Surrogate-model predictions

* Fd-3m SrPd2(111)/Pm-3n Cr3Si(111): ML-estimated r²SCAN+rVV10 work of separation W_sep 2.64 J/m2
* Cmc21 SrBi2Ta2O9(100) on Fm-3m CeO2(110): ML-estimated r²SCAN+rVV10 work of separation W_sep 1.38 J/m2
* I4/mcm W5Si3(101)/Pm-3m ScPt3(111): ML-estimated r²SCAN+rVV10 work of separation W_sep 4.23 J/m2
* Pm-3m TbZn(110)/Pm-3m FeNi3(100): ML-estimated r²SCAN+rVV10 work of separation W_sep 3.68 J/m2
* R-3c Al2O3(11-23)/R-3m BaGeF6(10-10): ML-estimated r²SCAN+rVV10 work of separation W_sep 0.77 J/m2
* I4/mmm Ca2ZnN2(001) on Pm-3m SrZrO3(100): ML-estimated r²SCAN+rVV10 work of separation W_sep 1.63 J/m2
* P21/c MoO2(100)/I-42d CuGaSe2(103): ML-estimated r²SCAN+rVV10 (remark: this method failed a lab check: work of separation) work of separation W_sep 0.98 J/m2
* Fm-3m PbS(110)/Pnma LaLuO3(001): ML-estimated r²SCAN+rVV10 work of separation W_sep 1.08 J/m2
* Pm-3m LaSn3(100)/P4/mmm CoPt(101): ML-estimated r²SCAN+rVV10 work of separation W_sep 2.81 J/m2
* P-3m1 PtSe2(0001) on Fm-3m Rh(111): ML-estimated r²SCAN+rVV10 work of separation W_sep 1.86 J/m2
* Fd-3m CoAl2O4(111) on P63/mmc K3P(10-10): ML-estimated r²SCAN+rVV10 work of separation W_sep 1.41 J/m2
* film of Pd(001) on Ta2C(01−11) (anti-CdI2 type): ML-estimated r²SCAN+rVV10 (remark: this method has passed no lab check, and failed one on pairs that react) work of separation W_sep 4.32 J/m2
* P6/mmm AlB2(0001)/I4/mcm Fe2B(001): ML-estimated r²SCAN+rVV10 work of separation W_sep 4.46 J/m2
* P3121 AlAsO4(0001)/P-3m1 BaMg2Sb2(0001): ML-estimated r²SCAN+rVV10 work of separation W_sep 1.61 J/m2
* Fm-3m YH2(110)/Pm-3m SrTl(111): ML-estimated r²SCAN+rVV10 work of separation W_sep 1.5 J/m2
* Cmcm YSi(001)/Fm-3m NbN(100): ML-estimated r²SCAN+rVV10 work of separation W_sep 1.6 J/m2